These calculated values have been blurred a little, so none is exact.

Our approximate HSE06 estimate of the transition level above valence band (+1/0) for the Mg$_{\mathrm{Si}}$–B$_{\mathrm{Si}}$ complex in β-Si$_{3}$N$_{4}$ (remark: the host may rearrange around B_Si–Mg_Si(+1)) is -0.11 eV.
For the V$_{\mathrm{Al}}$–La$_{\mathrm{Al}}$ complex in sapphire (Al$_{2}$O$_{3}$) (remark: La_Al–v_Al(0) can rearrange into a lower defect; the host may rearrange around La_Al–v_Al(0); La_Al–v_Al can rearrange into a lower defect; v_Al can rearrange into a lower defect), the approximate HSE06 binding energy (positive if they attract) (between neutral defects) is 2.33 eV.
Here the upper bound on the migration barrier (in all three dimensions) for vacancy-assisted diffusion of substitutional Nb on Ge sites in tetragonal GeO$_{2}$ (P4$_{2}$/mnm, rutile, q = -3) is given by approximate r2SCAN as 3.88 eV.
In this work, the electron barrier from the lower sheet into the upper for a bilayer with LaOI on top of In2Se3-tet at the approximate r2SCAN+rVV10 with HSE06 band edges level is about 2.08 eV.
For reference, the approximate r2SCAN+rVV10 with HSE06 band edges electron barrier from the lower sheet into the upper for a bilayer with GaSe on top of Sb$_{2}$Te$_{2}$Se is about 0.8 eV.
This section concerns a H$_{\mathrm{i}}$ center in wurtzite BeO (P6$_{3}$mc), whose metastable transition level below conduction band (+1/0) in approximate HSE06 is about 3.5 eV.
Density functional theory with approximate r2SCAN puts the transition level above valence band (+2/+1) for the Ti$_{\mathrm{Ga}}$–Cl$_{\mathrm{O}}$ complex in β-Ga$_{2}$O$_{3}$ at 1.8 eV.
The transition level above valence band (+1/-1) for a Na$_{\mathrm{i}}$ center in quartz (SiO$_{2}$) (P3$_{2}$21) (remark: the host may rearrange around Na_i(-1)), according to approximate PBE0, is 6.30 eV.
Turning to a bilayer with SnSe$_{2}$ on top of SnS$_{2}$, the approximate r2SCAN+rVV10 with HSE06 band edges electron barrier from the lower sheet into the upper amounts to about -0.36 eV.
The top of the highest hop in which the guest moves obtained with approximate r2SCAN for vacancy-assisted diffusion of substitutional S on O sites in cubic Y$_{2}$O$_{3}$ (Ia$\bar{3}$, bixbyite, q = 0) (remark: At the highest saddle the closed shell isn't the lowest electronic state) is 2.23 eV.
The predicted shift of the electron barrier for a-Pt$_{0.50}$Si$_{0.50}$/Si (contact sample 2, dopant: Al_Si, plane 2, site 4, NN: 4 Si), using approximate HSE06 + SOC, is 0.28 eV.
When the Sc$_{\mathrm{Hf}}$–C$_{\mathrm{O}}$ complex in monoclinic ordered Hf$_{0.5}$Zr$_{0.5}$O$_{2}$ (Pc, an ordered alloy) is treated with approximate r2SCAN, the transition level above valence band (+1/-1) is about 2.44 eV.
As for the Ge$_{\mathrm{Si}}$–C$_{\mathrm{Si}}$ complex in alpha-quartz SiO$_{2}$ (P3$_{2}$21) (remark: the host may rearrange around C_Si–Ge_Si(-2)), the transition level above valence band (0/-2) with approximate r2SCAN comes out at 5.6 eV.
With exchange and correlation described by approximate r2SCAN+rVV10 with HSE06 band edges, the electron barrier from the lower sheet into the upper for a bilayer with WSi$_{2}$N$_{4}$ on top of W$_{0.75}$Mo$_{0.25}$Se$_{2}$ is about 0.51 eV.
The predicted binding energy (positive if they attract) (Ti_Hf(-2) + v_O(0) → Ti_Hf–v_O(-2)) for Ti on Hf's site next to a vacancy of O in HfSiO4 (I41/amd), using approximate PBE0, is 0.91 eV.
Turning to vacancy-assisted diffusion of substitutional Mn on Ru sites in hexagonal Ru (P6$_{3}$/mmc, hcp), the approximate r2SCAN vacancy formation energy amounts to 2.99 eV.
The predicted transition level above valence band (+6/+4) for a C$_{\mathrm{O}}$ center in monoclinic ZrO$_{2}$ (P2$_{1}$/c) (remark: C_O(+6) may not be converged; the host may rearrange around C_O(+4)), using approximate PBE0, is 2.6 eV.
